Rough figures, taken from calculations and perturbed at random.

Evaluating the binding energy (positive if they attract) (between neutral defects) for the As–As complex (As_Si–As_Si) in 4H-carborundum (P6₃mc) (remark: a level of As_Si–As_Si(0) may be missing) with approximate hybrid DFT (HSE06) gives about -0.14 eV.
With exchange and correlation described by approximate HSE06 + SOC, the hole barrier from the first layer into the second for the In₀.₂₅Al₀.₀₆₂₅Ga₀.₆₈₇₅N/GaN heterojunction, (10−10) orientation, at the in-plane lattice constant of GaN (remark: this method failed a lab check: barrier for holes) is about 0.29 eV.
Within the approximate hybrid DFT (HSE06) approximation, the binding energy (positive if they attract) (between neutral defects) for Ba on Hf's site next to C on O's site in monoclinic HfO2 (P21/c) (remark: the host may rearrange around Ba_Hf(0)) takes the value about 5.0 eV.
In this work, the binding energy (positive if they attract) (Fermi level at the valence band's top) for As on Si's site next to interstitial Ni in diamond cubic Si (Fd-3m) at the approximate hybrid DFT (HSE06) level is about 0.02 eV.
